At the ML-r2SCANh level, BeCdSi2P4 in I-4 (remark: without LO-TO splitting) shows a top zone-centre optical mode of 547 cm^-1. At the ML-PBEsol level, Hf3Sc3Sn10 in Pmmn shows a shear modulus μ of 49 GPa. At the ML-r2SCAN+U level, MgAs3(SO4)3(SeO4)3 in P1 shows a shear modulus μ of 21 GPa. According to ML-r²SCAN, the Ta5Sb4/AlGaAs2 (110) interface has an interfacial energy per unit area (γ_int) of 1.1 J/m2. According to ML-r²SCAN, Ba2InAl4Ge3 in P-4m2 has a room-temperature resistivity of 25 micro-ohm cm. According to ML-r²SCAN, Ti6NbTl2Sb3 in I41/a has a shear modulus μ of 47 GPa. According to ML-r2SCAN+rVV10, amorphous B-Sr-Zr-O-N (cation ratio B:Sr:Zr = 51:31:18, N/(N+O) = 0.48) (remark: a learned potential made the glass) has an elastic modulus of 66 GPa. At the ML-r2SCAN+rVV10 level, rhombohedral CdCN2 (01-12)/hexagonal WSe2 (0001) (remark: this method failed a lab check) shows a separation work of 0.4 J/m2. At the ML-r2SCAN with HSE06's shift level, amorphous Sn–Si–As–Se (39 at.% Sn, 9 at.% Si, 10 at.% As and 42 at.% Se) (remark: a learned potential made the glass; this method failed a lab check) shows an estimated Tauc optical gap of 0.7 eV. At the ML-r2SCAN+rVV10 with HSE06 band edges level, monoclinic MgV2O6 (201) covered by cubic Ir (100) (remark: this method failed a lab check) shows an electron Schottky barrier of 0.7 eV. At the ML-r²SCAN level, the (101) surface of BaH2 in Pnma (from the bulk band edges) shows an ionization energy of 4.5 eV. According to ML-r²SCAN, Ba2ZnSn2O7 in P-421m (remark: without LO-TO splitting) has a top zone-centre optical mode of 733 cm^-1.